Estimates for ideal, clean interfaces

Calculations on the CuAu(001)/La₂TiO₅(100) interface with ML-predicted r2SCAN+rVV10 (remark: this method failed a lab check: work of separation) yield a W_sep of 1.44 J m⁻². Calculations on the FePt(100)/La₄Ti₃O₁₂(10-14) interface with ML-predicted r2SCAN+rVV10 (remark: this method failed a lab check: work of separation) yield a W_sep of 1.39 J m⁻². Calculations on the Ta₅N₆(0001)/NiTiO₃(0001) interface with ML-predicted r2SCAN+rVV10 (remark: this method failed a lab check: work of separation) yield a W_sep of 4.49 J m⁻². With ML-predicted r2SCAN+rVV10, we obtain for P-6m2 TaN(11-20) on Pnma SrCaGe(100) (remark: this method failed a lab check: work of separation) a W_sep of 1.8 J m⁻².